Estimates, from a fitted model

Columns: ML-estimated band gap [eV]; ML-estimated Debye θ [kelvins]; ML-estimated linear thermal expansion coefficient [10⁻⁶/K]; ML-estimated volume per atom [Å³]; ML-estimated coefficient of thermal conductivity [W m⁻¹ K⁻¹]
Be0.75Zn0.25O is 6.9, 853, 7.1, 7.98, 24.9
CsTaS2O7 is 4.4, 250, 20.7, 16.54, 1.81
H0.75AlF2.25 is 8.3, 645, 16.2, 10.10, 7.6
Ti0.96V0.04BaO3 is 3.1, 417, 9.0, 12.87, 3.59
La0.96B0.04OBiS2 is 1.0, 221, 14.6, 22.6, 1.64
Ce0.37Sm0.63O1.9 is 3.1, 424, 10.2, 13.77, 5.4
Ba2MgAs2 is 1.2, 214, 14.4, 31.7, 1.05
Ge(NbO3)2 is 2.2, 455, 6.0, 12.20, 2.62
Y3SiAgS7 is 2.7, 314, 10.7, 20.4, 1.08
Sr(InSe2)2 is 2.4, 196, 13.9, 28.9, 1.06
Er2H22Se23Te3 is 2.0, 175, 24.2, 18.77, 0.80
VZn2As3 is 0.66, 285, 8.5, 20.3, 4.70
NaP4N7 is 4.9, 721, 7.6, 10.93, 11.0
CsPb0.33Sn0.67I3 is 1.3, 115, 30.2, 46.3, 0.302
InHg4As4.7Br1.3 is 1.2, 153, 17.9, 27.2, 0.68
monoclinic Li2CdGeSe4 (Pc, #7) is 2.2, 227, 10.4, 24.3, 2.02